Q: What does ML-r2SCAN give for paired Be-on-S and S-on-Be antisites in Be1 S1 (F-43m, no. 216) (charge: 0)?
A: The energy to exchange two nearby atoms is 10.43 eV.